Predictions of a model fitted to DFT for materials that may not exist (not first-principles results)

The (001) surface of Ag2VO(P2O7) (P21/c) was studied in ML-r²SCAN+U, where its predicted gap at face equals 2.10 eV.
Within ML-r²SCAN, a (01-12)-oriented surface of rhombohedral actinium lanthanum yttrium oxide (Ac21La3Y8O48) (R32, #155) is found to have a predicted gap at face of 2.58 eV.
The (210) surface of PbOS (P213) was studied in ML-r²SCAN, where its predicted gap at face equals 1.50 eV.
The (001) surface of KHWOF4 (P21) was studied in ML-r²SCAN, where its predicted gap at face equals 4.86 eV.
Within ML-r²SCAN, the (121) surface of Sc2O3 (Immm) is found to have a predicted gap at face of 3.95 eV.
Within ML-r²SCAN, a (102)-oriented tetragonal YbBi2O4Br surface (P4/mmm, #123) is found to have a predicted gap at face of 0.64 eV.
The (121) surface of Y2Cr3O12 (Fddd) was studied in ML-r²SCAN, where its predicted gap at face equals 2.02 eV.
Within ML-r²SCAN, a (010)-oriented surface of monoclinic zinc magnesium oxide (Zn5Mg6O12) (P2/c, #13) is found to have a predicted gap at face of 0.87 eV.